Learned estimates of DFT results for possibly hypothetical materials

Mg(0001) coating on B-terminated W2B(001) | ML-r²SCAN+rVV10 (remark: this method failed a lab check) | work of separation 2.44 J/m²